These calculated values have been blurred a little, so none is exact

When La on Hf's site next to a vacancy of O in HfZrO4 (space group Pc) (an ordered alloy) is calculated with approximate HSE06 hybrid DFT, the binding energy for (La_{Hf}–V_{O})⁻ formed from La_{Hf}⁻ + V_{O}⁰ (isolated defects minus complex) is -0.16 eV.
When a substitutional nitrogen impurity at the oxygen site paired with a substitutional indium impurity at the hafnium site in monoclinic HfO₂ (space group P2₁/c) is calculated with approximate HSE06 hybrid DFT, the binding energy for (In_{Hf}–N_{O})⁴⁺ formed from In_{Hf}⁰ + N_{O}⁴⁺ (isolated defects minus complex) is 1.7 eV.
When an arsenic monovacancy paired with a substitutional silicon impurity at the aluminum site in zinc blende AlAs is calculated with approximate HSE06 hybrid DFT (remark: Si_Al–v_As can rearrange into a lower defect), the binding energy for (Si_{Al}–V_{As})⁻ formed from Si_{Al}⁺ + V_{As}⁻ + e⁻ (isolated defects minus complex) is 1.13 eV.
When an interstitial hydrogen atom paired with a substitutional calcium impurity at the gallium site in wurtzite GaN is calculated with approximate HSE06 hybrid DFT, the binding energy for neutral defects (isolated defects minus complex) is 4.55 eV.
When substitutional sulfur paired with substitutional aluminum in diamond cubic Si (space group Fd-3m) is calculated with approximate HSE06 hybrid DFT, the binding energy for neutral defects (isolated defects minus complex) is 2.27 eV.
When a substitutional zirconium impurity at the aluminum site paired with a substitutional yttrium impurity at the aluminum site in wurtzite AlN (space group P6₃mc) is calculated with approximate HSE06 hybrid DFT, the binding energy for neutral defects (isolated defects minus complex) is 0.41 eV.
When a substitutional gallium impurity at the aluminum site paired with a substitutional calcium impurity at the aluminum site in alpha-Al₂O₃ is calculated with approximate HSE06 hybrid DFT, the binding energy for neutral defects (isolated defects minus complex) is 0.32 eV.
We ran approximate HSE06 hybrid DFT on an interstitial nitrogen atom paired with antisite silicon on the carbon sublattice in 4H-SiC (space group P6₃mc) (remark: Si_C–N_i can rearrange into a lower defect; N_i can rearrange into a lower defect) and found that its binding energy for EF = Ev + Eg/2 (isolated defects minus complex) is 1.07 eV.
We ran approximate HSE06 hybrid DFT on a substitutional hafnium impurity at the yttrium site paired with a substitutional aluminum impurity at the yttrium site in bixbyite Y₂O₃ and found that its binding energy for EF = Ev + Eg/2 (isolated defects minus complex) is 0.16 eV.
When Ga on Si's site next to Sn on Si's site in α-quartz SiO2 (space group P3221) is calculated with approximate HSE06 hybrid DFT, the binding energy for (Ga_{Si}–Sn_{Si})⁻ formed from Ga_{Si}⁻ + Sn_{Si}⁰ (isolated defects minus complex) is 0.01 eV.
When a germanium monovacancy paired with a substitutional silicon impurity at the germanium site in α-quartz GeO₂ (space group P3₁21) is calculated with approximate HSE06 hybrid DFT (remark: Si_Ge–v_Ge(-4) may not be converged; Si_Ge–v_Ge can rearrange into a lower defect; v_Ge(-4) may not be converged; v_Ge can rearrange into a lower defect), the binding energy for (Si_{Ge}–V_{Ge})⁴⁻ formed from Si_{Ge}⁰ + V_{Ge}⁴⁻ (isolated defects minus complex) is -0.34 eV.
We ran approximate HSE06 hybrid DFT on antisite gallium on the arsenic sublattice paired with a substitutional beryllium impurity at the gallium site in zinc blende GaAs (space group F-43m) and found that its binding energy for (Be_{Ga}–Ga_{As})⁻ formed from Be_{Ga}⁻ + Ga_{As}⁰ (isolated defects minus complex) is 0.46 eV.
We ran approximate HSE06 hybrid DFT on F on O's site next to Zn on Sn's site in rutile SnO2 (space group P42/mnm) (remark: the host may rearrange around Zn_Sn(+2)) and found that its binding energy for p-type limit, EF = Ev (isolated defects minus complex) is 0.37 eV.
We ran approximate HSE06 hybrid DFT on a substitutional nitrogen impurity at the oxygen site paired with a substitutional chlorine impurity at the oxygen site in beta-Ga₂O₃ (space group C2/m) and found that its binding energy for neutral defects (isolated defects minus complex) is 2.78 eV.
We ran approximate HSE06 hybrid DFT on the divacancy in cubic C (space group Fd-3m) and found that its binding energy for (V_{C}–V_{C})⁻ formed from V_{C}⁻ + V_{C}⁰ (isolated defects minus complex) is 3.94 eV.
We ran approximate HSE06 hybrid DFT on Nb on Ti's site next to a vacancy of Ti in rutile TiO2 (space group P42/mnm) (remark: sensitive to the host's soft mode) and found that its binding energy for EF = Ev + Eg/2 (isolated defects minus complex) is 0.04 eV.
When a substitutional titanium impurity at the indium site paired with a substitutional magnesium impurity at the indium site in bixbyite In₂O₃ is calculated with approximate HSE06 hybrid DFT, the binding energy for (Mg_{In}–Ti_{In})⁰ formed from Mg_{In}⁻ + Ti_{In}⁺ (isolated defects minus complex) is 0.76 eV.
When a tungsten–sulfur divacancy in 2H-WS₂ (space group P6₃/mmc) is calculated with approximate HSE06 hybrid DFT, the binding energy for (V_{S}–V_{W})⁰ formed from V_{S}⁰ + V_{W}⁰ (isolated defects minus complex) is 2.14 eV.
We ran approximate HSE06 hybrid DFT on a zinc monovacancy paired with a substitutional tin impurity at the gallium site in monoclinic InGaZnO₄ (space group P2/m) (an ordered alloy) (remark: the host may rearrange around v_Zn(0)) and found that its binding energy for neutral defects (isolated defects minus complex) is 2.57 eV.
We ran approximate HSE06 hybrid DFT on a substitutional sodium impurity at the zinc site paired with a substitutional sodium impurity at the zinc site in wurtzite ZnO (space group P6₃mc) (remark: a level of Na_Zn may be missing) and found that its binding energy for (Na_{Zn}–Na_{Zn})⁻ formed from Na_{Zn}⁻ + Na_{Zn}⁻ + h⁺ (isolated defects minus complex) is 0.83 eV.
We ran approximate HSE06 hybrid DFT on a substitutional strontium impurity at the zirconium site paired with a substitutional germanium impurity at the zirconium site in baddeleyite (ZrO₂) and found that its binding energy for (Ge_{Zr}–Sr_{Zr})⁴⁻ formed from Ge_{Zr}²⁻ + Sr_{Zr}²⁻ (isolated defects minus complex) is -0.84 eV.
When a molybdenum monovacancy paired with a substitutional niobium impurity at the molybdenum site in 2H-MoS₂ is calculated with approximate HSE06 hybrid DFT, the binding energy for (Nb_{Mo}–V_{Mo})²⁻ formed from Nb_{Mo}⁻ + V_{Mo}⁻ (isolated defects minus complex) is -0.31 eV.
When F on O's site next to Ti on Hf's site in HfSiO4 (space group I41/amd) is calculated with approximate HSE06 hybrid DFT (remark: the host may rearrange around F_O(-1)), the binding energy for (F_{O}–Ti_{Hf})³⁻ formed from F_{O}⁻ + Ti_{Hf}²⁻ (isolated defects minus complex) is -0.65 eV.